ML estimates for materials that may not exist (not calculations):

We ran ML-r2SCAN+rVV10 on the (001) facet of silicon diselenide (SiSe2) [P2_1/c, monoclinic] and found that its valence band maximum below the vacuum level is 6.19 eV.
When the (100) facet of beryllium tin sulfide Be2Sn3S8 [C2/m, monoclinic] is calculated with ML-r2SCAN+rVV10, the valence band maximum below the vacuum level is 6.64 eV.
We ran ML-r²SCAN on a (110)-oriented TiSiC2 surface [Pna2_1, orthorhombic] and found that its valence band maximum below the vacuum level is 4.85 eV.
We ran ML-r²SCAN on the (001) facet of iron(III) vanadate (FeVO4) [P-1, triclinic] and found that its valence band maximum below the vacuum level is 7.28 eV.
We ran ML-r2SCAN+rVV10 on a (101)-oriented Ag2TeBr4 surface [I4/m, tetragonal] and found that its valence band maximum below the vacuum level is 6.31 eV.
We ran ML-r2SCAN+rVV10 on a (100)-oriented Sb2SeS2 surface [C2/m, monoclinic] and found that its valence band maximum below the vacuum level is 5.50 eV.
We ran ML-r²SCAN on the (102) surface of AcSeS [P21/c] and found that its valence band maximum below the vacuum level is 4.41 eV.
When the (01-12) surface of Cs2TcO3F3 [R3m] is calculated with ML-r²SCAN, the valence band maximum below the vacuum level is 6.38 eV.
We ran ML-r²SCAN on the (10-12) facet of calcium magnesium titanium oxide Ca4MgTi2O9 [P-3m1, trigonal] and found that its valence band maximum below the vacuum level is 4.93 eV.
When a (100)-oriented RbZnAsO4 surface [Pna2_1, orthorhombic] is calculated with ML-r²SCAN, the valence band maximum below the vacuum level is 5.97 eV.
We ran ML-r²SCAN on the (010) facet of rubidium potassium aluminum phosphide RbK2AlP2 [Ibam, orthorhombic] and found that its valence band maximum below the vacuum level is 1.54 eV.
We ran ML-r²SCAN on the (10-17) facet of tin(IV) carbonate (Sn(CO3)2) [R-3, rhombohedral] and found that its valence band maximum below the vacuum level is 7.72 eV.
When the (01-12) surface of SrCo2TeSe2 [P-3m1] is calculated with ML-r2SCAN+rVV10, the valence band maximum below the vacuum level is 4.26 eV.
We ran ML-r²SCAN on a (20-21)-oriented Be2GeON2 surface [P6_3mc, hexagonal] and found that its valence band maximum below the vacuum level is 6.05 eV.
When the (001) surface of Ba2Ca(AsO4)2 [P21/c] is calculated with ML-r2SCAN+U, the valence band maximum below the vacuum level is 5.83 eV.
We ran ML-r²SCAN on the (10-1) surface of Li2Pr2GaBS4O19 [P1] (remark: 4f levels left out) and found that its valence band maximum below the vacuum level is 7.31 eV.
When the (111) facet of potassium thallium rubidium chloride K2TlRbCl6 [Fm-3m, cubic] is calculated with ML-r²SCAN, the valence band maximum below the vacuum level is 6.62 eV.
We ran ML-r²SCAN on the (110) facet of lutetium silver molybdenum oxide LuAgMo2O8 [P2/c, monoclinic] and found that its valence band maximum below the vacuum level is 6.87 eV.
When a (10-1)-oriented Li2NiGe3O8 surface [Pc, monoclinic] is calculated with ML-r2SCAN+U, the valence band maximum below the vacuum level is 6.36 eV.
When the (001) facet of strontium niobium vanadium oxide Sr2NbVO6 [I4/m, tetragonal] is calculated with ML-r²SCAN, the valence band maximum below the vacuum level is 2.57 eV.
We ran ML-r2SCAN+rVV10 on the (001) surface of Ba2ScO3I [P4/nmm] and found that its valence band maximum below the vacuum level is 6.55 eV.
When the (011) facet of potassium tetrasilicate (K2Si4O9) [P-1, triclinic] is calculated with ML-r²SCAN, the valence band maximum below the vacuum level is 5.09 eV.
When the (010) surface of ScPS4 [P21/c] is calculated with ML-r2SCAN+rVV10, the valence band maximum below the vacuum level is 6.73 eV.
We ran ML-r²SCAN on the (001) surface of LiAlS2 [P-4m2] and found that its valence band maximum below the vacuum level is 4.39 eV.